Estimates from a network trained on simulations for real and hypothetical materials (not first-principles results).

compound; space group; case; theory; remark; result
Al14Ca11O32; No. 5; oxygen interstitial; ML-r2SCAN with HSE06 band edges; further charges may be stable; charge-state transition level (0/−1) referenced to the VBM 2.52 eV
Sr2GeO4; No. 62; -; ML-r2SCAN, quasi-harmonic to first order; -; r²SCAN orientation-averaged coefficient of linear thermal expansion at 300 K 8.4 ppm/°C
Au(001) coating on SnO2(101); -; -; ML-r2SCAN+rVV10 with HSE06 band edges; -; Schottky barrier to the conduction band 0.11 eV
SmCrUO6; P-31c; -; ML-r2SCAN+U; -; m_e* 20.5 m_e
yttrium magnesium lanthanum silicon oxide glass (Mg/(Y+Mg+La+Si) = 0.34, La/(Y+Mg+La+Si) = 0.25, Si/(Y+Mg+La+Si) = 0.05); -; -; ML-r²SCAN; a learned potential made the glass; predicted E_g (with band tails) 3.87 eV
Y6Co2Al; Immm; -; ML-r²SCAN; -; shear modulus G 30.0 GPa
bct In; -; dilute Mn solute; ML-r²SCAN; -; enthalpy of dissolution of the solute from its elemental form 0.41 eV
HfZrPb2O6; No. 99; -; ML-r²SCAN; -; incompressibility 126 GPa